Within ML-r2SCAN, Mg3PN in Pnma (at 300 K) is found to have a heat-capacity-weighted mean anharmonic linewidth relative to frequency (%) of 2.12.
ThSr2BiO6 in R3 (at 300 K) was studied in ML-r2SCAN, where its heat-capacity-weighted mean anharmonic linewidth relative to frequency (%) equals 4.46.
CsAsO3 in P-1 (at 300 K) was studied in ML-r2SCAN, where its heat-capacity-weighted mean anharmonic linewidth relative to frequency (%) equals 6.50.
Within ML-r²SCAN+rVV10, TiInZnS3 in P21/m (at 300 K) is found to have a heat-capacity-weighted mean anharmonic linewidth relative to frequency (%) of 5.81.
Within ML-r²SCAN+U, Sr2HfGaO5 in Ima2 (at 300 K) is found to have a heat-capacity-weighted mean anharmonic linewidth relative to frequency (%) of 3.63.
Within ML-r2SCAN, Mn4Cu4Te3SeS12O4 in Imma (at 300 K) is found to have a heat-capacity-weighted mean anharmonic linewidth relative to frequency (%) of 3.77.
BeZnSn2As4 in I-4 (at 300 K) was studied in ML-r²SCAN+rVV10, where its heat-capacity-weighted mean anharmonic linewidth relative to frequency (%) equals 0.46.
CrIn2O5 in C2/c (at 300 K) was studied in ML-r²SCAN+U, where its heat-capacity-weighted mean anharmonic linewidth relative to frequency (%) equals 2.51.
CuNa2O2 in Cmc21 (at 300 K) was studied in ML-r²SCAN+U, where its heat-capacity-weighted mean anharmonic linewidth relative to frequency (%) equals 2.83.
Ga2SnSe4 in P4/nnc (at 300 K) was studied in ML-r²SCAN+rVV10, where its heat-capacity-weighted mean anharmonic linewidth relative to frequency (%) equals 2.71.
Within ML-r2SCAN, CrInO4F in C2/m (at 300 K) is found to have a heat-capacity-weighted mean anharmonic linewidth relative to frequency (%) of 5.96.
Sn3O4 in P42/mbc (at 300 K) was studied in ML-r2SCAN, where its heat-capacity-weighted mean anharmonic linewidth relative to frequency (%) equals 1.87.
Within ML-r2SCAN, InCo2Nb2Sb in P4/nmm (at 300 K) is found to have a heat-capacity-weighted mean anharmonic linewidth relative to frequency (%) of 0.50.
Within ML-r2SCAN, TiYOF5 in I4mm (at 300 K) is found to have a heat-capacity-weighted mean anharmonic linewidth relative to frequency (%) of 5.18.
TaNi2YO6 in R3 (at 300 K) was studied in ML-r²SCAN+U, where its heat-capacity-weighted mean anharmonic linewidth relative to frequency (%) equals 2.12.
SrCu(TiO3)2 in C2/c (at 300 K) was studied in ML-r2SCAN, where its heat-capacity-weighted mean anharmonic linewidth relative to frequency (%) equals 2.62.
Within ML-r²SCAN+rVV10, PbLu2S4 in Fd-3m (at 300 K) is found to have a heat-capacity-weighted mean anharmonic linewidth relative to frequency (%) of 2.32.
Within ML-r2SCAN, Al2Ca5Si5N12 in P3 (at 300 K) is found to have a heat-capacity-weighted mean anharmonic linewidth relative to frequency (%) of 1.94.
SnCdNa2S4 in Pmn21 (at 300 K) was studied in ML-r2SCAN, where its heat-capacity-weighted mean anharmonic linewidth relative to frequency (%) equals 2.46.
Within ML-r²SCAN+U, V3MgO5F3 in Amm2 (at 300 K) is found to have a heat-capacity-weighted mean anharmonic linewidth relative to frequency (%) of 1.88.
Gd2TmInO6 in I212121 (at 300 K) was studied in ML-r2SCAN, where its heat-capacity-weighted mean anharmonic linewidth relative to frequency (%) equals 1.73.
MoZn2SrN4 in P21/c (at 300 K) was studied in ML-r2SCAN, where its heat-capacity-weighted mean anharmonic linewidth relative to frequency (%) equals 2.60.
Ti2LuLiO6 in Pmc21 (at 300 K) was studied in ML-r2SCAN, where its heat-capacity-weighted mean anharmonic linewidth relative to frequency (%) equals 3.53.
H8C6Se2NO in P4/mmm (at 300 K) was studied in ML-r2SCAN, where its heat-capacity-weighted mean anharmonic linewidth relative to frequency (%) equals 6.32.